Surrogate-model predictions

cubic SiC [F$\bar{4}$3m], $\mathrm{Va_{C}}$-mediated $\mathrm{N_{C}}$ diffusion, 3C, q=-2
functional: estimated DFT (r2SCAN)
migration barrier: 3.78 eV

cubic CdTe [F$\bar{4}$3m], interstitial molybdenum ($\mathrm{Mo_{i}}$) diffusion, zinc-blende, q=+2
functional: ML-estimated DFT (r2SCAN)
migration barrier: 0.85 eV

cubic In$_2$O$_3$ [Ia$\bar{3}$], interstitial phosphorus ($\mathrm{P_{i}}$) diffusion, bixbyite, q=-1
functional: estimated hybrid DFT (HSE06)
migration barrier: 1.66 eV

monoclinic ZrO$_2$ [P2$_1$/c], $\mathrm{Va_{O}}$-mediated $\mathrm{Te_{O}}$ diffusion, monoclinic, q=0
functional: estimated DFT (r2SCAN)
migration barrier: 3.05 eV

ZnTe [F-43m], Hf migration by the vacancy mechanism, zinc-blende, on Zn's site, paired with a vacancy of Zn, charge -2
functional: ML-predicted DFT (r2SCAN)
migration barrier: 1.59 eV